# Machine-learning estimates for possibly hypothetical materials

ML-r2SCAN+rVV10 predicts that CsInP2S7 (space group C2) has an electron band mass of 1.44 m_0.
ML-r2SCAN+rVV10 gives tetragonal Rb$_2$TeI$_2$Br$_4$ (space group I4/m) an electron band mass of 0.44 m_0.
ML-r2SCAN meta-GGA gives monoclinic Zn$_4$B$_2$O$_7$ (space group C2) an electron band mass of 0.41 m_0.
ML-r2SCAN meta-GGA gives Ca3Al2N4 (space group P212121) an electron band mass of 0.46 m_0.